Approximate values from a learned model for possibly hypothetical materials.

Compound	Functional	Remark	Static dielectric constant
B₀.₈₇Ge₀.₁₃O₁.₅₆₅ glass	ML-DFT-r2SCAN	a learned potential made the glass	3.79